These calculated values have been blurred a little, so none is exact

compound, symmetry, case, functional, migration barrier (within the (1 0 0) plane) [eV]
HfO2, P21/c, "Ru migration by the interstitial mechanism, monoclinic, charge +1, unpaired electrons: 1", approximate DFT (r2SCAN), 3.43